BaTeO3 (C2); ML-r²SCAN; CBM effective mass: 1.95 m0
KBa2ReO6 (P21/c); ML-r2SCAN+U and PBEsol+U; ε_inf: 4.47
tetragonal BaLuHO2 (P4/mmm), (001)-oriented surface; ML-r²SCAN; ionization potential (IP): 3.98 eV
rhombohedral Sc2TeSe2 (R-3m); ML-r2SCAN+rVV10; direction-averaged phonon thermal conductivity of the isotopically pure crystal at 300 K from the Boltzmann transport equation with r2SCAN: 5.7 W/m-K
amorphous Ba36Hf31Zn26Si7 oxide; ML-r²SCAN (remark: a learned potential made the glass); static relative permittivity εr: 14.4
Mg4Ag6W3Se13O3 (P-1); ML-r2SCAN and r2SCAN+rVV10; ε_inf: 6.64
monoclinic Mn6Sn7As3Se4 (P2/c); ML-r2SCAN+rVV10; formation energy per atom: -0.34 eV/atom
monoclinic RbCoMgCl6 (C2); ML-r2SCAN+U+rVV10; effective mass (holes): 8.3 m0
tetragonal Zr2IrB2 (P4/mbm); ML-r²SCAN; predicted bandgap: 0.00 eV
BaAc2GeSe2 (P-3m1), (0001) surface; ML-r2SCAN+rVV10; surface formation energy: 0.99 J m-2
SmNiTeO6 (C2), at 300 K; ML-r2SCAN+U; lattice thermal conductivity κl in the absence of isotopic disorder: 7.7 W/m-K
Mg3ZnO4 (Pmmm), Li on Zn's site; ML-DD-RSH-CAM (remark: further charges may be stable); acceptor ionization energy (0/-1): 1.35 eV